Predictions of a model fitted to DFT for real and hypothetical materials

ML-HSE gives CuRhS2 (R3m) a predicted band gap E_g of 1.1 eV. ML-HSE gives amorphous Si66Al28Ti6 oxynitride with 10% N (remark: a learned potential made the glass) a predicted gap with tail states of 3.9 eV. ML-r²SCAN+D4 gives Sc3GdC3 (P3m1) a shear modulus of elasticity of 47 GPa. ML-r²SCAN gives the (100) surface of LaNi3Cu2 (Cmmm) an E_vac − E_F of 3.8 eV. ML-r²SCAN predicts that V2Ga5 on CdTe(001) has an energy per unit interface area of 1.0 J/m². ML-r²SCAN gives the (131) surface of La2Ag2Sn3 (Cmcm) an E_vac − E_F of 3.8 eV. ML-r²SCAN predicts that amorphous Ge10Sb10Se80 (remark: a learned potential made the glass) has a dielectric constant κ (static) of 11. ML-r²SCAN gives the interface between Re3Ir and HfO2 (remark: a learned potential made the glass; this method failed a lab check) an effective metal work function of 4.3 eV. an ML model of a dielectric-dependent hybrid with spin–orbit coupling gives PbSnO3/LaScO3 on KNbO3(001) (remark: this method failed a lab check) an E_c(LaScO3) - E_c(PbSnO3) of 2.6 eV. ML-r²SCAN with HSE06 band edges predicts that V(P) in Cs4TaIn5P8 (I222) (remark: further charges may be stable) has a (+/0) CTL above the VBM of 1.1 eV. ML-GGA-PBEsol gives B2 PdHf an intrinsic resistivity at 300 K of 31 μΩ·cm. ML-HSE06 with spin–orbit coupling predicts that a GaAs0.875Sb0.125/GaP0.5625Sb0.4375 heterostructure, coherently strained to (001)-oriented GaAs (remark: this method failed a lab check) has an E_c(GaP0.5625Sb0.4375) - E_c(GaAs0.875Sb0.125) of 0.4 eV.